Sr3GaN3 (P-1) by ML-DFT (r2SCAN) -> estimated derivative of the smallest direct gap with respect to ln V -3.6 eV
ZnSrLiNaAs2 (P3m1, #156) by ML-r2SCAN+rVV10 -> estimated derivative of the smallest direct gap with respect to ln V -4.1 eV
KNa7Co2O6 (C2/m) by ML-r2SCAN+U -> estimated derivative of the smallest direct gap with respect to ln V -2.5 eV
SrP3 (C2/m) by ML-r2SCAN+rVV10 -> estimated derivative of the smallest direct gap with respect to ln V 2.2 eV
BrGaTeS (I212121, #24) by ML-DFT (r2SCAN) -> estimated derivative of the smallest direct gap with respect to ln V 1.0 eV
Cu9O20N4H2 (P-1, #2) by ML-DFT (r2SCAN) -> estimated derivative of the smallest direct gap with respect to ln V 0.3 eV
Sn2Ag4ThBaK6S12 (Pm, #6) by ML-r2SCAN+rVV10 -> estimated derivative of the smallest direct gap with respect to ln V -0.6 eV
C4H2CdS2O2 (C2/c, #15) by ML-r2SCAN+rVV10 -> estimated derivative of the smallest direct gap with respect to ln V 1.2 eV
CrCs5Cl8 (Cmmm, #65) by ML-r2SCAN+U+rVV10 -> estimated derivative of the smallest direct gap with respect to ln V 0.0 eV
AlH2P3O10·2H2O (P2/c, #13) by ML-r2SCAN+rVV10 -> estimated derivative of the smallest direct gap with respect to ln V -3.0 eV
KTlCoPtCl6 (P-1) by ML-r2SCAN+U+rVV10 -> estimated derivative of the smallest direct gap with respect to ln V 1.2 eV
B6H14AgBrN2O4 (P21/m, #11) by ML-r2SCAN+rVV10 -> estimated derivative of the smallest direct gap with respect to ln V -0.3 eV